These calculated values have been blurred a little, so none is exact

monoclinic HfO2, complex of the Sn-on-Hf substitution and Ba occupying one Hf site at nearest-neighbour separation by approximate HSE06 (remark: the host may rearrange around Ba_Hf–Sn_Hf(+1); a lower state of Ba_Hf–Sn_Hf(+1) may be missing; the host may rearrange around Ba_Hf–Sn_Hf(0)) -> transition level for +1/0 relative to the VBM 0.76 eV
α-quartz SiO2, Ga on the Si sublattice adjacent to Hf substituting for Si by approximate HSE06 (remark: Ga_Si–Hf_Si(0) has rearranged away from the named sites) -> binding energy, neutral complex from neutral partners 0.3 eV
α-GaN, 1NN complex of Li at a site normally held by Ga with the Sn-on-Ga substitution by approximate HSE06 -> +1/0 ionization level above the VBM 0.5 eV
HfZrO4 (Pc), F_O-V_O complex, an ordered alloy by approximate HSE06 -> thermodynamic charge transition level (0/-3) from the valence band 5.33 eV
4H-SiC (P63mc), one Ga atom in place of a host Si atom adjacent to C at a site normally held by Si by approximate HSE06 -> binding energy of the complex formed via C_Si(0) + Ga_Si(0) → C_Si–Ga_Si(0) 0 eV
silicon, substitutional Sb on the Si site and the Si monovacancy on neighbouring sites by approximate HSE06 -> association energy for Sb_Si(+1) + v_Si(-1) → Sb_Si–v_Si(0) 1.52 eV